Surrogate-model predictions

Q: What does ML-hybrid DFT (HSE06) give for a nearest-neighbor B<sub>Hf</sub>–V<sub>O</sub> pair in m-HfO<sub>2</sub> (remark: shallow levels aren't counted)?
A: The (−1/0) charge transition level above the VBM is 4.39 eV.